Re2BaC2 (space group I4/mmm), (112)-oriented surface
functional: ML-r2SCAN
surface formation energy: 1.21 J/m²

Cu2SO4 (space group Fddd), (012)-oriented surface
functional: ML-r2SCAN
surface formation energy: 0.27 J/m²

Rb16Sc8O21 (space group P1), (11-1) surface
functional: ML-r2SCAN
surface formation energy: 0.49 J/m²

HfW2Mn2ZrC4 (space group P6_3/mmc), (10-12)-oriented surface
functional: ML-r2SCAN
surface formation energy: 2.47 J/m²